Approximate values from a learned model for possibly hypothetical materials (not first-principles results):

ML-DFT-PBEsol predicts that Ho2ScZrRe6In2 (0001) in P3m1, trigonal has a work function of 3.6 eV.

ML-DFT-r2SCAN gives CaNa6Cl12 in R-3m, rhombohedral an electron effective mass of 7 m_e.

ML-r²SCAN with HSE06 band edges gives interstitial Sb in Zn2VReO8 in C2 (in the growth that favours it most) (remark: further charges may be stable) a formation energy with Fermi level in mid gap of 1.3 eV.

ML-r²SCAN with HSE06 band edges predicts that a Ce substitutional on Y in YBiO3 in R3c, rhombohedral (under the most favorable growth conditions for the defect) (remark: further charges may be stable) has a formation energy with Fermi level in mid gap of 0.3 eV.

ML-r²SCAN+rVV10 gives CaBeBi2O5 in Cmcm, orthorhombic a bulk modulus of 89 GPa.

ML-r²SCANh gives ZnSnTeO6 in P-31c an electronic permittivity of 3.8.

ML-DFT-HSE06 predicts that Pb2Gd22O35 in P2/m, monoclinic has an electronic permittivity of 4.0.

ML-r²SCAN+rVV10 with HSE06 band edges gives the P2/c ScNbO4 (010)/C2/c Nb2O5 (111) heterointerface a valence offset (film less substrate) of -0.1 eV.